Values estimated by a neural network for materials that may not exist (not simulated directly)

At the ML-DFT (r2SCAN) level, the (0001) Mg6Cd6Se2S9O surface in R3m, No. 160 (from the bulk band edges) shows an ionization potential of 6.4 eV.
According to ML-r2SCAN+rVV10, Ta(110)/anti-anatase-structured Mo2N(101) (remark: this method failed a lab check) has a work of separation of 4.9 J/m2.
According to ML-r2SCAN+rVV10, Mn5Ge2 in P4, No. 75 has a ΔHf of -0.1 eV per atom.
At the ML-DFT (r2SCAN) level, CaY2O4 in Pnma shows an ε∞ of 3.9.
According to ML-DFT (r2SCAN), the (114) Hf3NbPt12 surface in P4/mmm, No. 123 has a DFT-r2SCAN adsorption energy of atomic oxygen of -1.1 eV.
According to ML-DFT (r2SCAN), a-As0.49Se0.33B0.13Ge0.05 (remark: a learned potential made the glass) has a dielectric constant κ (static) of 12.
According to ML-hybrid DFT (HSE06), LiAg3Sc4S8 in R-3m, No. 166 has an estimated bandgap of 2.1 eV.
According to ML-RPBE, the (101) surface of V2GeSeAs2 in P21/m has an energy of chlorine adsorption with the revised Perdew–Burke–Ernzerhof (RPBE) functional of -0.7 eV.
According to ML-r2SCAN+rVV10, BiInTe3 in R-3m, No. 166 has a free-carrier plasma frequency of 0.9 eV.
According to ML-hybrid DFT (HSE06), CoI2·2H2O in C2/m has an ε∞ of 3.6.
According to ML-DFT (r2SCAN), B and Ag on each other's sites in Ag3B in Pnma, No. 62 (charge: 0) has a site-exchange energy for two neighboring atoms of 3.5 eV.
At the ML-hybrid DFT (HSE06) level, Rb2Be19Te20 in P-4m2, No. 115 shows an estimated bandgap of 1.9 eV.
At the ML-r2SCAN+rVV10 level, bilayer CrAs2S7 (remark: this method failed a lab check) shows a work of separation of 0.24 J/m2.
At the ML-DFT (r2SCAN) level, As and Sn on each other's sites in SnAs2 in Pnma, No. 62 (charge: 0) shows a site-exchange energy for two neighboring atoms of 0.7 eV.
According to ML-HSE06 with spin–orbit coupling, an In0.8125Ga0.1875As0.0625P0.9375/Al0.75In0.25As heterostructure, pseudomorphic on InP(001) (remark: this method failed a lab check) has a valence-band edge of the first layer above that of the second layer of 0.0 eV.
At the ML model of the study of adsorption in HSE06 (starting from r2SCAN's structures) level, the (211) LaNi3Fe2 surface in P4_2/mnm, No. 136 shows a DFT-HSE06 adsorption energy of atomic nitrogen of -1.2 eV.
At the ML model of a dielectric-dependent hybrid with spin–orbit coupling level, a KNbO3/PbHfO3 heterostructure, pseudomorphic on SrHfO3(001) (remark: this method failed a lab check) shows a conduction-band edge of the second layer above that of the first layer of 1.2 eV.
According to ML-r2SCAN+rVV10, Ba(110)/orthorhombic perovskite-structured LaScO3(100) (remark: this method failed a lab check) has a work of separation of 0.9 J/m2.
At the ML-DFT (r2SCAN) level, the (100) Mg8NiZn2 surface in C2/m, No. 12 shows an E_vac − EF of 3.6 eV.
At the ML-DFT (r2SCAN) level, the neutral V_Li defect in Li4Sb3NbO12 in R3, No. 146 (Li-rich) shows a defect formation enthalpy ΔHf of 5.7 eV.
According to ML-DFT (r2SCAN), Mg3RhAu in Cmcm, No. 63 has a free-carrier plasma frequency of 5.5 eV.
According to ML-HSE06 with spin–orbit coupling, an AlSb/In0.125Al0.4375Ga0.4375Sb heterostructure, pseudomorphic on InAs(001) (remark: this method failed a lab check) has a valence-band edge of the first layer above that of the second layer of -0.3 eV.
According to ML-DFT (r2SCAN), the (001) CaP8 surface in P-1, No. 2 has a γ_surf of 0.6 J/m2.
According to ML-r2SCAN with hybrid band edges, the monolayer WS2–a-Si0.6Al0.4O1.8 interface (remark: a learned potential made the glass; this method failed a lab check) has a conduction-band offset ΔEc (insulator minus the semiconductor) of 2.3 eV.
According to ML-DFT (r2SCAN), the neutral V_O defect in CdGe(PO4)2 in C2/m, No. 12 (O-rich) has a defect formation enthalpy ΔHf of 4.2 eV.
At the ML-HSE06 on a learned potential's paths level, migration of the silicon vacancy in Li2PbSiO4 in I-42m, No. 121 (ion charge: 2, path: the easiest) shows an Em of 2.6 eV.
At the ML-HSE06 with spin–orbit coupling level, a Ge0.1875Si0.8125/Ge0.5Si0.5 heterostructure, pseudomorphic on AlAs(001) (remark: this method failed a lab check) shows a valence-band edge of the first layer above that of the second layer of -0.2 eV.
According to ML-r2SCAN+rVV10, Cd(0001)/rhombohedral perovskite-structured LaAlO3(10−10) (remark: this method failed a lab check) has a work of separation of 0.6 J/m2.
At the ML-DFT (r2SCAN) level, YZnGe in P6_3/mmc, No. 194 shows a free-carrier plasma frequency of 2.6 eV.
According to ML-r2SCAN+rVV10, a neutral Se vacancy in SrAgSeBr in R-3m (Se-rich) has a defect formation enthalpy ΔHf of 2.8 eV.
According to ML-r2SCAN with HSE06 band edges, the Li_Zn defect in Mg2Zn3SeS4 in I-4m2, No. 119 (remark: further charges may be stable) has an acceptor ionization energy (0/-1) of 0.7 eV.
At the ML-DFT (r2SCAN) level, a dilute Au solute in bcc chromium shows an E_sol relative to the pure solute element of 1.0 eV.